Neural-network predictions for known or invented materials

[ML-r2SCAN+rVV10] RuO2(110)–InSe monolayer interface: work per unit area to rigidly separate the interface = 0.35 J m-2
[ML-r2SCAN+rVV10] monolayer WSSe (S side down) on Tl(0001): work per unit area to rigidly separate the interface = 0.45 J m-2